Estimated by a model fitted to DFT

monoclinic HfO<sub>2</sub>, complex formed by a fluorine interstitial and beryllium at the hafnium position (F<sub>i</sub>–Be<sub>Hf</sub>) by ML-HSE06 hybrid DFT (remark: shallow levels aren't counted) -> E(-/3-) - E<sub>VBM</sub> 2.35 eV
wurtzite GaN [P63mc], As on Ga's site next to Ca on Ga's site by ML-HSE06 hybrid DFT -> pairing energy (positive = bound) for p-type limit, E<sub>F</sub> = E<sub>v</sub> 0.69 eV